# Machine-learning estimates for materials that may not exist (not first-principles results)

## hexagonal titanium (P6₃/mmc, #194), dilute Pt solute
ML-r2SCAN results
solution energy referenced to the solute's elemental chemical potential: -1.8 eV

## cubic UNi₄Pt(110) surface (F4̄3m, #216)
ML-r2SCAN results
E_surf: 2.2 J/m^2

## HfZrO4 (P-4m2), interstitial Al
an ML model of the study of a defect (r2SCAN, against HSE06's band edges) results
remark: further charges may be stable
formation energy of the defect with the Fermi level at mid-gap, under growth conditions that favour it: -0.9 eV

## orthorhombic Ta₂Ni₃Ru₃ (Pmmm, #47)
ML-r2SCAN results
rigidity modulus: 132 GPa

## P4₂/mnm Bi₂MgO₆(110) on a R3̄m B₆P(101̄1) substrate
ML-r2SCAN+rVV10 with HSE06 band edges results
valence band step from B₆P to Bi₂MgO₆: -0.6 eV

## Sr2YSb3O11 (Pn-3)
ML-r2SCAN results
bulk elastic modulus: 131 GPa

## monoclinic MgSr₂CaSe₄ (P2/m, #10)
ML-r2SCAN and r2SCAN+rVV10 results
static dielectric constant κ: 14

## PbLuAuS3 (Cmcm), at 300 K
ML-r2SCAN results
lattice contribution to thermal conductivity in the isotopically pure limit: 1.0 W/(m K)